CoLa4Pd3 (Pmm2, No. 25) / ML-r2SCAN / shear modulus 16 GPa
Bi3Hf5 (P63/mcm, No. 193) / ML-r2SCAN / bulk modulus 110 GPa
In0.4375Al0.5625As0.5Sb0.5–In0.6875Al0.1875Ga0.125As heterointerface, coherently strained to (110)-oriented GaSb / ML-HSE06 + SOC (remark: this method failed a lab check) / electron barrier from the first layer into the second -0.8 eV
Si0.4375Ge0.53125Sn0.03125/Si0.65625Ge0.21875Sn0.125 on Ge(001) / ML-HSE06 + SOC (remark: this method failed a lab check) / electron barrier from the first layer into the second -0.1 eV
LaGaO3–LaScO3 heterointerface, coherently strained to (001)-oriented KTa0.25Nb0.75O3 / an ML model of a dielectric-dependent hybrid + SOC (remark: this method failed a lab check) / hole barrier from the first layer into the second 0.0 eV
single-layer BiOI/Ir(111) interface / ML-r2SCAN+rVV10 / unrelaxed work of separation 0.6 J/m²
Ba3Br2O5W(010) slab (Cmcm, No. 63), from the bulk band edges / ML-r2SCAN / ionization potential 6.6 eV
Ba2LiNi2 (P-3m1, No. 164) / ML-r2SCAN / formation energy 0.0 eV/atom
Ge2RhSc2 (C2/m, No. 12) / ML-r2SCAN / formation energy -1.0 eV/atom
a-Al2O3 with a largely disordered LuLa metal gate / ML-r2SCAN (remark: a learned potential made the glass; this method failed a lab check) / effective work function 3.3 eV
Zr (P6/mmm), dilute Au solute / ML-r2SCAN / heat of solution from its element -0.8 eV
AuGa2 on a CdS(0001) substrate / ML-r2SCAN / interface energy 0.4 J/m²